# Predictions of a model fitted to DFT for real and hypothetical materials (not simulated directly)

When Na2HgSe2 (I4/mmm) is calculated with ML-r²SCAN+rVV10, the electron effective mass in the ab plane is 0.66 m0.
When Cs3Tl(SeO4)2 (P-3m1) is calculated with ML-DFT-r2SCAN, the electron effective mass in the ab plane is 0.57 m0.
When Ag2SnF6 (R-3) is calculated with ML-r²SCAN+rVV10, the electron effective mass in the ab plane is 0.51 m0.
We ran ML-r²SCAN+rVV10 on Ca3Sr3Sb2As4 (P-62m) and found that its electron effective mass in the ab plane is 1.01 m0.
We ran ML-DFT-r2SCAN on terbium oxide selenide (P-3m1) and found that its electron effective mass in the ab plane is 0.57 m0.
We ran ML-DFT-r2SCAN on Ba3ZnAs2O9 (P-3m1) and found that its electron effective mass in the ab plane is 0.205 m0.
When Ag2SnBr6 (R-3) is calculated with ML-r²SCAN+rVV10, the electron effective mass in the ab plane is 0.42 m0.
When NaNdTiO4 (P4/nmm) is calculated with ML-DFT-r2SCAN, the electron effective mass in the ab plane is 0.63 m0.